Estimated by a model fitted to DFT

compound & functional & remark & work of separation [J/m²] \\
\hline
Cu(001) on LaAlO3(10−14) (rhombohedral perovskite structure) & ML-predicted r²SCAN+rVV10 & this method failed a lab check: a work of adhesion's change between two substrates & 1.22 \\
R-3m KHoS2(0001) on Fm-3m CaF2(110) & ML-predicted r²SCAN+rVV10 & - & 0.29 \\
Fm-3m Pd(110) on Pm-3m AuZn(110) & ML-predicted r²SCAN+rVV10 & - & 3.69 \\
hexagonal WN (10-10)/matlockite-type BaHCl (101) interface & ML-predicted r²SCAN+rVV10 & this method failed a lab check: work of separation & 0.62 \\